Calculated results with some random noise added

When Al on Hf's site next to Si on Hf's site in HfO2 (Pca21) is calculated with approximate HSE06, the binding energy (positive if they attract) (between neutral defects) is 1.12 eV.

We ran approximate HSE06 on a nearest-neighbor pair of the As vacancy and a C_As substitution in zinc-blende BAs (remark: C_As–v_As(0) can rearrange into a lower defect; v_As(+1) can rearrange into a lower defect) and found that its binding energy at E_F = the valence band's top is 1.62 eV.

We ran approximate HSE06 on a Cl atom occupying a Te site next to the Te vacancy in ZnTe (F-43m) (remark: the host may rearrange around Cl_Te–v_Te(+1); the host may rearrange around Cl_Te–v_Te(-1)) and found that its transition level above valence band (+1/-1) is 1.02 eV.

When Ge substituting for Si paired with an In_Si substitution in Si-I is calculated with approximate HSE06 (remark: Ge_Si–In_Si(+1) may not be converged; Ge_Si–In_Si(0) may not be converged; at or just beyond a band edge in HSE06), the +1/0 thermodynamic level below the CBM is 0.88 eV.

We ran approximate HSE06 on the Ti_In substitutional defect paired with C occupying one O site at nearest-neighbour distance in bixbyite In2O3 and found that its binding energy (positive if they attract) (between neutral defects) is 0.39 eV.

When interstitial Li beside Be replacing a Ga atom in β-Ga2O3 is calculated with approximate HSE06, the neutral-state association energy is 4.24 eV.

We ran approximate r2SCAN on migration of interstitial F in SiGe (F-43m) (ordered zinc-blende, charge -1) and found that its energy barrier for diffusion (excluding formation) (in all three dimensions) is 0.93 eV.

When a Si atom occupying a Ga site beside a N_P substitution in zinc-blende GaP is calculated with approximate HSE06, the complex binding energy for total charge -1 is 0.74 eV.